Machine-learning estimates, not calculations

1. monoclinic Ga2O3, nearest-neighbor As_Ga–Li_i pair: ML-DFT-HSE06 binding energy Eb ((As_Ga–Li_i)³⁺ formed from As_Ga²⁺ + Li_i⁺, > 0 is attractive) -0.63 eV
2. diamond-cubic C [Fd-3m], Cd_i migration, +2 charge state: surrogate DFT-HSE06 migration barrier 3.17 eV
3. monoclinic HfO2 [P2_1/c], V_Hf-mediated Mn_Hf diffusion, -1 charge state: surrogate DFT-r2SCAN migration barrier 3.13 eV
4. theta-Al2O3 [C2/m], Ge on Al's site next to interstitial F: surrogate DFT-HSE06 binding energy Eb (Fermi energy at the conduction band edge, > 0 is attractive) -0.05 eV
5. 4H-SiC, nearest-neighbor C_Si–Se_Si pair: surrogate DFT-HSE06 binding energy Eb (Fermi energy at the valence band edge, > 0 is attractive) 0.15 eV
6. beta-Si3N4 [P63/m], Mg on Si's site next to Mn on Si's site: ML-estimated DFT-HSE06 binding energy Eb ((Mg_Si–Mn_Si)⁺ formed from Mg_Si⁰ + Mn_Si⁺, > 0 is attractive) 0.82 eV
7. ZrHfO4 [Pc], nearest-neighbor As_O–Cu_Zr pair, ordered alloy structure: estimated DFT-HSE06 binding energy Eb ((As_O–Cu_Zr)³⁻ formed from As_O⁻ + Cu_Zr²⁻, > 0 is attractive) 0.83 eV
8. bixbyite In2O3 [Ia-3], nearest-neighbor C_In–Ca_In pair: estimated DFT-HSE06 binding energy Eb ((C_In–Ca_In)²⁺ formed from C_In²⁺ + Ca_In⁰, > 0 is attractive) 1.17 eV
9. AlN, nearest-neighbor Si_Al–Sr_Al pair: estimated DFT-HSE06 binding energy Eb (neutral defects, > 0 is attractive) 5.15 eV
10. Si, nearest-neighbor S_Si–Cu_i pair: ML-predicted DFT-HSE06 binding energy Eb ((S_Si–Cu_i)⁺ formed from S_Si⁰ + Cu_i⁺, > 0 is attractive) 0.94 eV
11. h-BN [P6_3/mmc], nearest-neighbor Re_B–Sb_B pair: ML-DFT-HSE06 binding energy Eb ((Re_B–Sb_B)²⁻ formed from Re_B⁻ + Sb_B⁻, > 0 is attractive) 1.23 eV
12. diamond-cubic Ge [Fd-3m], Sb on Ge's site next to interstitial Be: ML-estimated DFT-HSE06 binding energy Eb (neutral defects, > 0 is attractive) 0.35 eV
13. tetragonal ZrO2 [P4_2/nmc], C_i migration, +4 charge state: surrogate DFT-r2SCAN migration barrier 1.43 eV
14. alpha-quartz SiO2 [P3_221], nearest-neighbor P_O–K_i pair: ML-estimated DFT-HSE06 (remark: shallow levels aren't counted) (3+/2+) triple donor level above the valence band 0.64 eV
15. Cu2O [Pn-3m], nearest-neighbor Mn_Cu–Sn_Cu pair: ML-estimated DFT-HSE06 binding energy Eb ((Mn_Cu–Sn_Cu)⁺ formed from Mn_Cu⁰ + Sn_Cu⁺, > 0 is attractive) 0.32 eV
16. HfSiO4 [I41/amd], Si on Hf's site next to Sr on Hf's site: ML-predicted DFT-HSE06 (remark: shallow levels aren't counted) (2−/3−) triple acceptor level above the valence band 5.9 eV
17. GeO2 [P42/mnm], Cr migration by the interstitial mechanism, rutile, charge +3: surrogate DFT-r2SCAN migration barrier 1.49 eV
18. ZnTe, nearest-neighbor C_Zn–Zn_Te pair: ML-predicted DFT-HSE06 binding energy Eb ((C_Zn–Zn_Te)⁰ formed from C_Zn⁻ + Zn_Te⁺, > 0 is attractive) 2.34 eV
19. 2H-WSe2, nearest-neighbor Ti_W–V_Se pair: ML-predicted DFT-HSE06 binding energy Eb ((Ti_W–V_Se)²⁻ formed from Ti_W²⁻ + V_Se⁰, > 0 is attractive) 0.22 eV